Crystal  Symmetry  Functional  ε_inf
BiB2O4F  P32  ML-HSE06  3.5
KCuTiS3  P21/m  ML-r2SCAN  8